Estimates, from a fitted model

ML-estimated band gap [eV]:
F$_{1.95}$Cl$_{0.05}$ | 5.10
GaNaSe$_{2}$ | 2.93
Bi$_{5}$O$_{10}$Se$_{2}$Cl$_{3}$ | 3.25
Al$_{4}$Pr$_{2}$SrSe$_{10}$ | 2.45
NbAg$_{3}$S$_{4}$ | 2.44
Li$_{2}$RbSb | 1.42
Ge$_{0.75}$Cd$_{0.25}$S | 1.90
MoNa$_{3}$BrO$_{4}$ | 4.46
Ga$_{0.4}$Al$_{0.6}$Nb$_{4}$S$_{8}$ [F-43m] | 0.24
Ge$_{0.2}$Te$_{0.1}$Pb$_{0.9}$Se$_{0.8}$ | 0.47
Ba$_{4}$Sb$_{3}$ClO$_{8}$ | 3.20
LaTeBr | 1.93
Cu0.5GeEu0.4Pb1.35S4 | 1.62
Sb$_{2}$Se$_{2.75}$S$_{0.25}$ | 1.17
CoAg2Ti3S8 | 0.50
P2AuSe2F5 | 3.09
Li$_{1.7}$Na$_{0.3}$PtO$_{3}$ | 2.22
K6WO6 [R-3] | 3.62
Bi$_{3}$ScBa$_{3}$O$_{9}$ | 2.83
CsPbBr2.5Cl0.5 | 2.46
ZrSeO | 2.30
Fe5H4CF2 | 1.81
AgIn3P2Se2 | 1.00
Sb$_{2}$Se$_{6}$O$_{21}$ | 4.02
As$_{2}$Te$_{2}$Se [R-3m] | 0.67
Cd$_{3}$Ag$_{1.98}$Li$_{0.02}$Ge$_{2}$Se$_{8}$ | 1.56
Fe$_{2}$B$_{0.98}$Al$_{0.02}$P$_{3}$O$_{12}$ | 3.48
Cs$_{2}$WO$_{1.4}$Br$_{4.6}$ | 1.35
Gd$_{4}$Ti$_{0.92}$Sn$_{0.08}$Se$_{4}$O$_{4}$ | 0.37
TbTm(FeO3)2 | 1.87
AlTiBa$_{4}$As$_{5}$ | 0.83
La4Si3S6O6 [R-3] | 4.17